Output of a DFT surrogate for real and hypothetical materials (not first-principles results):

crystal, functional, remark, formation energy [eV/atom]
amorphous Ta66Al34 oxide, ML-r²SCAN, a learned potential made the glass, -2.97
"amorphous Si–Y–La–O–N (33.07 at.% Si, 3.34 at.% Y, 0.74 at.% La, 43.99 at.% O and 18.85 at.% N)", ML-r²SCAN, a learned potential made the glass, -2.35
amorphous SnAsTe (atomic ratio Sn:As:Te = 38:12:50), ML-r²SCAN+D3, a learned potential made the glass, -0.06
amorphous AlAsSbTeSe (atomic ratio Al:As:Sb:Te:Se = 25:13:21:17:24), ML-r²SCAN+D3, a learned potential made the glass, -0.41
amorphous Sb20Ge5Se64Te11, ML-r²SCAN+D3, a learned potential made the glass, -0.07
"amorphous Si–Ca–O–N (25.4 at.% Si, 17.6 at.% Ca, 34.2 at.% O and 22.8 at.% N)", ML-r²SCAN, a learned potential made the glass, -2.36
amorphous AsSbSe (atomic ratio As:Sb:Se = 22:3:75), ML-r²SCAN+D3, a learned potential made the glass, 0.02
amorphous SbSeS (atomic ratio Sb:Se:S = 25:20:55), ML-r²SCAN+D3, a learned potential made the glass, -0.05
amorphous Si19.2Al12.7Y4.3O63.8, ML-r²SCAN, a learned potential made the glass, -3.08
amorphous GeSiSeS (atomic ratio Ge:Si:Se:S = 37:8:27:28), ML-r²SCAN+D3, a learned potential made the glass, -0.24
amorphous Y21.4Si15.5O63.1, ML-r²SCAN, a learned potential made the glass, -3.45
amorphous Ga37.2Y2.8O60, ML-r²SCAN, a learned potential made the glass, -2.33